Calculated results with some random noise added

HfO2, interstitial He atom carrying total charge 0, polar orthorhombic | approximate HSE06 | energy barrier for diffusion (excluding formation) (along [0 0 1]): 1.24 eV